Properties predicted by machine learning for known or invented materials

Calculations on Bi3AsS6 (No. 36) with ML-r2SCAN+rVV10, quasi-harmonic to first order yield a mean linear thermal expansion coefficient at 300 K from r2SCAN of 17.0 10⁻⁶/K.
With ML-r2SCAN, quasi-harmonic to first order, we obtain for RaHf2MgSe6 (Cmm2) a mean linear thermal expansion coefficient at 300 K from r2SCAN of 12.7 10⁻⁶/K.